Learned estimates of DFT results for known or invented materials

[ML-DD-RSH-CAM with spin-orbit coupling] Zn₃In₈Si₄Ge₃P₁₄ (P1̄): estimated band gap = 0.77 eV
[an ML model of a learned potential] amorphous Si60Sc40 oxynitride with 28% N: density = 3.05 g/cm³
[an ML model of a dielectric-dependent hybrid + spin-orbit coupling] SrSn0.75Ti0.25O3/PbTiO3 on LaAl0.75Sc0.25O3(001) (remark: this method failed a lab check): hole barrier from the first layer into the second = -1.73 eV
[ML-r²SCAN] Fe₂Pd₆Au (C2/m): plasma frequency = 4.86 eV
[ML-GGA-PBEsol] NdCr₂Co₄GeB₄ (P3̄): resistivity at 300 K = 80 μΩ cm
[ML-r²SCAN] a-Hf–Sc–Ta–O (27.2 at.% Hf, 4 at.% Sc, 2.4 at.% Ta and 66.4 at.% O) (remark: a learned potential made the glass): static dielectric constant = 19.5
[ML-r²SCAN] GdSiSe3 (P21/c), (11-1) surface: ionization potential = 5.73 eV
[an ML model of the study of a defect (r2SCAN+rVV10, against HSE06's band edges)] chalcopyrite MgGeSb₂, Al_{Mg} (remark: further charges may be stable): defect's formation energy in mid-gap, under the growth that favours it = 0.51 eV
[ML-r²SCAN] NbNi₆Al (P6₃/mmc): bulk modulus = 219 GPa
[ML-DD-r2SCANH with spin-orbit coupling] C24H24O2S6 (P-1): estimated band gap = 3.69 eV
[ML-r²SCAN] Ag2BeGeSe4 (I-4): mean lattice thermal conductivity with one isotope of each element at 300 K by the Boltzmann equation in r2SCAN = 0.74 W/(m K)
[ML-r²SCAN] a-Si–Al–Y–O–N (20.9 at.% Si, 15.6 at.% Al, 1.9 at.% Y, 48.7 at.% O and 12.9 at.% N) (remark: a learned potential made the glass): formation energy = -2.58 eV/atom
[ML-HSE] Ba₁₈Ni₁₃O₄₂ (P1): estimated band gap = 2.25 eV
[ML-r²SCAN] CaHg₃Se₄ (I4̄2m): mean electron mass = 0.083 electron masses
[ML-r2SCAN+rVV10 with HSE06 band edges] barium triselenide (P4̄2₁m), F_{Se}, in the growth regime where the defect forms most readily (remark: further charges may be stable): formation energy with Fermi level in mid gap = 1.30 eV
[ML-HSE] Rb2SrCr2O8 (R-3m), O vacancy (remark: further charges may be stable): transition level above valence band (+1/0) = 3.51 eV